Values estimated by a neural network for possibly hypothetical materials

| formula | functional | remark | valence offset (film less substrate) [eV] |
|---|---|---|---|
| lithium fluoride (100)/cesium bromide (110) stack | ML-r²SCAN+rVV10 with HSE06 band edges | - | -3.31 |
| thulium nitride (100)/lead sulfide (100) stack, lattice match 2 | ML-r²SCAN+rVV10 with HSE06 band edges | 4f levels left out | -0.08 |
| lithium fluoride (100)/silica(110) (I-42d) stack | ML-r²SCAN+rVV10 with HSE06 band edges | - | -0.93 |
| SiGe(110)/potassium chloride (100) stack | ML-r²SCAN+rVV10 with HSE06 band edges | - | 2.97 |
| SrZn2P2(10-11)/beryllium selenide (110) stack | ML-r²SCAN+rVV10 with HSE06 band edges | - | 1.78 |
| silicon carbide (110) (F-43m)/beryllium sulfide (110) stack | ML-r²SCAN+rVV10 with HSE06 band edges | - | 0.47 |
| I4/mmm Sr2TiO4(110) on P-4m2 InGaP2(100) [zincblende (110)] | ML-r²SCAN+rVV10 with HSE06 band edges | - | -2.80 |
| rubidium fluoride (100)/cubic lanthanum aluminate (100) stack | ML-r²SCAN+rVV10 with HSE06 band edges | - | -3.24 |
| barium calcium tungstate (001)/zirconium disulfide (0001) stack | ML-r²SCAN+rVV10 with HSE06 band edges | - | -0.46 |
| zinc telluride (110)/cadmium telluride (110) stack | ML-r²SCAN+rVV10 with HSE06 band edges | - | 0.14 |
| yttrium oxide (110)/AlGaN2(010) [wurtzite (10-10)] stack | ML-r²SCAN+rVV10 with HSE06 band edges | - | -1.16 |
| calcium iodide (0001)/RbErO2(0001) stack | ML-r²SCAN+rVV10 with HSE06 band edges | 4f levels left out | -3.47 |
| tellurium trioxide (01-12)/YCuO2(11-20) stack | ML-r²SCAN+rVV10 with HSE06 band edges | - | -2.17 |
| gadolinium orthogallate (001)/ZnAs4(103) (P41212) stack | ML-r²SCAN+rVV10 with HSE06 band edges | 4f levels left out | -2.98 |
| F-43m ZnTe(110) on Pa-3 PtP2(100) | ML-r²SCAN+rVV10 with HSE06 band edges | - | 0.01 |
| tungsten diselenide (0001)/magnesium germanium nitride (100) stack | ML-r²SCAN+rVV10 with HSE06 band edges | - | 1.20 |
| potassium bromide (100)/lanthanum niobate (110) stack | ML-r²SCAN+rVV10 with HSE06 band edges | - | -0.09 |
| ruthenium monosilicide (110)/ScAl3N4(010) [wurtzite (11-20)] stack | ML-r²SCAN+rVV10 with HSE06 band edges | - | 2.70 |
| Ca3GeO(110)/boron suboxide (10-11) stack | ML-r²SCAN+rVV10 with HSE06 band edges | - | 1.68 |
| copper aluminum ditelluride (110)/barium hexafluorosilicate (11-20) stack | ML-r²SCAN+rVV10 with HSE06 band edges | - | 5.96 |
| Fddd Sc2S3(001) on F-43m BAs(110) | ML-r²SCAN+rVV10 with HSE06 band edges | - | -1.25 |
| InGaO3(11-20)/yttrium oxyfluoride (0001) stack | ML-r²SCAN+rVV10 with HSE06 band edges | - | 0.19 |
| Fm-3m NaCl(100) on P21/m TiS3(001) | ML-r²SCAN+rVV10 with HSE06 band edges | - | -1.74 |
| CaSnF6(01-12)/magnesium fluoride (100) stack | ML-r²SCAN+rVV10 with HSE06 band edges | - | -0.22 |